Estimates, from a fitted model

# ML-estimated static dielectric constant
Al₀.₉₇B₀.₀₃N 9
K2SnS3 8
tetragonal Sr₃Lu₂O₆ (I4/mmm, #139) 21
GdTaSiO₆ 21
Li₃ErSb₂ 19
Li2Te2O7 (P-1) 12
ZrS₀.₉Se₀.₁O 17
Sr₃CaNb₂O₉ 33
Eu₅O₄(TeO₃)₂I₃ 12
BaZrAs₂O₈ 13
TbGdO₃ 22
FeI₃ 6.6
RbSm(CO₃)₂ 8
CeSO5 10
FeCu₀.₅Zn₀.₅Ba₀.₀₁O₂ 15
BaMn(SeO₃)₂ 10